Machine-learning estimates, not calculations

crystal & symmetry & system & functional & binding energy associated with Cd_Zr(-2) + F_O(-1) → Cd_Zr–F_O(-3) [eV] \\
\hline
HfZrO4 & Pc & F occupying one O site and substitutional Cd on the Zr site side by side, an ordered alloy & estimated HSE06 & 0.84 \\